Machine-learning estimates, not calculations

Compound	Theory	Work of separation [J/m²]
C2/m NbTe2(10-1) on C2/m Pt3Si(11-1)	surrogate r2SCAN+rVV10	1.22